Machine-learned estimates follow: all values approximate what the named method would give, and none is a calculation or measurement. Some random noise has been added.

Evaluating the pair dissociation energy (energy needed to split the neutral pair into isolated neutral defects) for orthorhombic Si2N2O containing Ti at an interstitial site and an extra Ru atom between lattice sites as nearest neighbours with surrogate HSE06 gives about 2.54 eV.
With exchange and correlation described by surrogate HSE06, the pair binding strength (energy by which the neutral pair lies below its separate neutral constituents) for the 1NN complex of one W atom in an interstitial position with the Ni interstitial in orthorhombic Si2N2O is about 2.3 eV.
This section concerns P on the Zn sublattice with Li at a site normally held by Zn as its nearest neighbour in ZnSe, whose neutral binding energy (referenced to the two isolated neutral defects, positive if pairing is favoured) in surrogate HSE06 is about 2.9 eV.
Surrogate HSE06 puts the defect-defect binding energy for the Mg_Zn substitutional defect next to one Cr atom in place of a host Zn atom in ZnS (F-43m) (remark: all defects neutral) at 1.18 eV.
